Estimates from a network trained on simulations for possibly hypothetical materials (not calculations):

Formula  Symmetry  Case  Theory  Vacuum work function [eV]
Y4RuCl6  Pbam  (110) surface  ML-r2SCAN+rVV10  3.52